Q: What does ML-HSE give for FeBrO4 in #62?
A: The electronic permittivity is 3.85.

Task: estimate the ML-r2SCAN with HSE06 band edges result for a substitutional chlorine impurity at the oxygen site (Cl_{O}) in Ag2SeO3 in #14 (remark: further charges may be stable).
Answer: transition level above valence band (+1/0) 1.78 eV

Task: estimate the ML-r2SCAN+rVV10 result for P-4m2 InGaP2(112) [zincblende (110)] with a Pnma NdScO3(100) overlayer (remark: this method failed a lab check).
Answer: work of separation 1.35 J/m²

Task: estimate the ML-r2SCAN+rVV10 result for amorphous Hf61H22N17 (ρ = 2.304 g/cm³) (remark: a learned potential made the glass).
Answer: formation energy -0.71 eV/atom

Q: What does ML-r2SCAN+rVV10 with HSE06 band edges give for an I4/mmm NbGa3(001)/P-4m2 Ga2AsP(100) [zincblende (110)] Schottky contact, coincidence cell 3 (remark: this method failed a lab check)?
A: The electron barrier is 1.06 eV.

Task: estimate the ML-r2SCAN+rVV10 with HSE06 band edges result for interstitial gallium (Ga_{i}) in GaPSeS3 in #1 (remark: further charges may be stable).
Answer: transition level above valence band (+1/0) 2.11 eV

Task: estimate the ML model of a dielectric-dependent hybrid + SOC result for the junction between CaZrO3 and BiGaO3 (substrate: PbTiO3(001)) (remark: this method failed a lab check).
Answer: electron barrier from the first layer into the second -1.67 eV

Q: What does ML-r²SCAN give for SrIn2Si3Pd6 in #194?
A: The predicted band gap is 0.00 eV.

Task: estimate the ML-r2SCAN with HSE06 band edges result for Cu on top of β-Ga2O3(001) (remark: this method failed a lab check).
Answer: electron barrier 1.26 eV

Q: What does ML-HSE give for Ba2ZrSbO6 in #146?
A: The electronic permittivity is 4.57.

Q: What does ML-r2SCAN+rVV10 with HSE06 band edges give for interstitial copper (Cu_{i}) in SrCu2S2 in #141 (remark: further charges may be stable)?
A: The transition level above valence band (+1/0) is 2.30 eV.

Task: estimate the ML-r2SCAN+rVV10 result for BaSr2Te3 in #71.
Answer: shear modulus 21.1 GPa

Task: estimate the ML-r2SCAN+rVV10 result for the (0 1 0) surface plane of Tl2SmBr5 in #62 (remark: 4f levels left out).
Answer: ionization energy 6.32 eV

Task: estimate the ML-r2SCAN with HSE06's shift result for amorphous Si61Na25B7Ba7 oxide (remark: a learned potential made the glass; this method failed a lab check).
Answer: predicted Tauc gap 6.11 eV

Task: estimate the ML-r²SCAN result for the (10-14) surface plane of Cu4F3Ag2 in #166.
Answer: work function 4.88 eV

Task: estimate the ML-r²SCAN result for Al3Pt on amorphous HfSiO4 (remark: a learned potential made the glass).
Answer: unrelaxed work of separation 1.32 J/m²

Task: estimate the ML model of a learned potential result for amorphous Te50Ga33Sb17.
Answer: density 5.37 g/cm³

Task: estimate the ML-r²SCAN result for a neutral nitrogen monovacancy (V_{N}) in ScGe3N4 in #65 (in the nitrogen-rich limit).
Answer: defect formation energy 0.96 eV

Task: estimate the ML-r2SCAN+rVV10 with HSE06 band edges result for the NiSi2(111)/1L-BiOI contact (remark: this method failed a lab check).
Answer: electron barrier -0.25 eV

Task: estimate the ML-r2SCAN+rVV10 result for Cs8In11I in #167.
Answer: predicted band gap 0.69 eV

Task: estimate the ML-r2SCAN+rVV10 result for amorphous Fe80Zr17Hf3 oxide (remark: a learned potential made the glass).
Answer: density 5.49 g/cm³

Task: estimate the ML-HSE result for IV7O8 in #35.
Answer: predicted band gap 1.35 eV

Task: estimate the ML-RPBE result for the (2 1 1) surface plane of Pr4ZnSi3 in #25.
Answer: adsorption energy of H by RPBE -0.64 eV

Task: estimate the ML-r2SCAN+rVV10 result for amorphous Al2O3-HfO2-Ga2O3 (molar ratio 59.3:30.5:10.2) (remark: a learned potential made the glass).
Answer: density 4.87 g/cm³